Learned estimates of DFT results for real and hypothetical materials:

ML-HSE06 with spin–orbit coupling run on interface of AlAs with Zn0.25Mg0.75S (substrate: GaAs0.625P0.375(001)) (remark: this method failed a lab check) finished: electron barrier from the first layer into the second = 0.18 eV
ML-r2SCAN on a learned potential's paths run on orthorhombic KBOC (K3B6O10Cl) (space group #61), vacancy-mediated Cl self-diffusion, ion charge: 2, path: the easiest finished: migration barrier = 0.84 eV
ML-r2SCAN+rVV10 with HSE06 band edges run on Er2MgSe4 (space group Fd-3m), N on Se's site, in the growth that favours it most (remark: further charges may be stable) finished: formation energy with Fermi level in mid gap = 1.67 eV
ML-r2SCAN+rVV10 run on triclinic C16H13ClO3S (space group #2) finished: shear modulus = 5.1 GPa
ML-r2SCAN+rVV10 run on 58HfO2·28SiO2·14ZrO2 glass (remark: a learned potential made the glass) finished: Young's modulus = 118 GPa
ML-DFT-r2SCAN run on tetragonal Ti2SiSb3 (space group #115) finished: plasma frequency = 3.04 eV
ML-r2SCAN with hybrid band edges run on amorphous Tm0.9Ca0.1O1.45 on GaN (remark: a learned potential made the glass; this method failed a lab check; 4f levels left out) finished: electron barrier = 1.39 eV
ML-DFT-r2SCAN run on monoclinic Y3Pt4In2 (space group #12) finished: mean linear thermal expansion at 300 K = 11.4 ppm/K
ML-r2SCAN+rVV10 with HSE06 band edges run on monoclinic Al2Si2Po6P2S7 (space group #9), Br(Po) (remark: further charges may be stable) finished: transition level above valence band (+1/0) = 0.90 eV
ML-r2SCAN+rVV10 run on NaClYBr6 (space group C2) finished: hole mass = 6.0 m_e
ML-r2SCANh run on Fe5Ni3As20Ir2 (space group Fm-3m) finished: energy of formation = -0.20 eV/atom
an ML model of a dielectric-dependent hybrid with spin–orbit coupling run on interface of β-Al1.5In0.25Ga0.25O3 with β-Al0.75In0.25GaO3 (substrate: β-Al1.25Ga0.75O3(010)) (remark: this method failed a lab check) finished: electron barrier from the first layer into the second = -0.49 eV